# ML estimates for materials that may not exist (not first-principles results)

Crystal, Symmetry, System, Method, Remark, Result
rhombohedral Ca₂NBr, R3̄m, -, ML-r2SCAN meta-GGA, -, mean lattice thermal conductivity with one isotope of each element at 300 K by the Boltzmann equation in r2SCAN 5.7 W/(m K)
Ba2HfSnO6, Fm-3m, "neutral O vacancy, O-rich", ML-r²SCAN+rVV10, -, formation energy 5.35 eV
monoclinic SrMgZnP₂, P2/m, -, ML-r2SCAN meta-GGA, -, predicted band gap 1.30 eV
hexagonal RuTi, P6̄m2, "Ti and Ru on each other's sites, charge: 0", ML-r2SCAN meta-GGA, -, energy to exchange two nearby atoms 0.83 eV
W(Cd) alloy at 900 K, -, -, ML-r2SCAN meta-GGA, -, free energy of segregation to grain boundaries -1.41 eV
tetragonal Hf₃Ni₄Sb₄, I4̄2m, -, ML-r²SCANh, -, electronic permittivity 16.1
monolayer SnS2 on Zn(10-10), -, -, ML-r²SCAN+rVV10 with HSE06 band edges, this method failed a lab check, electron barrier 0.18 eV
film of cubic C(100) on SiC(100) (F4̄3m), -, -, ML-r²SCAN+rVV10 with HSE06 band edges, -, valence offset (film less substrate) 0.58 eV
tetragonal In₂GeSe, I4̄2d, "(211) slab, from the bulk band edges", ML-HSE06 hybrid DFT, -, ionization potential 5.08 eV
crystalline NbC gate electrode on amorphous ZrO₂, -, -, ML-r2SCAN meta-GGA, a learned potential made the glass; this method failed a lab check, effective work function 4.02 eV
orthorhombic Ho₃Hf₂Co₃B₁₂Ru₆, Pmmm, -, ML-r2SCAN meta-GGA, -, plasma frequency 2.18 eV
ZnₓCd₁₋ₓSe (x = 0.1875)–MgSe₁₋ₓTeₓ (x = 0.3125) heterointerface (substrate: InP(001)), -, -, ML-HSE06 + spin-orbit coupling, this method failed a lab check, electron barrier from the first layer into the second 1.24 eV
mazorite (Ba₃(PO₄)₂), -, "Cl dopant on an O site, at the chemical potential limit most favorable to the defect", ML-r²SCAN with HSE06 band edges, further charges may be stable, formation energy with Fermi level in mid gap 2.70 eV
WB/InAlP₂(110) contact, -, -, ML-r2SCAN meta-GGA, -, interface energy 1.85 J/m²
CuInS2, I-42d, In on S's site, ML-r²SCAN with HSE06 band edges, further charges may be stable, transition level above valence band (+1/0) 1.00 eV
rhombohedral Cs₄CdNi₃F₁₂, R3̄m, -, ML-r2SCAN meta-GGA, without LO-TO splitting, highest zone-center phonon 485 cm-1